| crystal | space group | functional | surface energy [J/m2] |
|---|---|---|---|
| (012)-oriented triclinic Ga13 Ge2 surface | P1̄ | ML-DFT (r2SCAN) | 0.49 |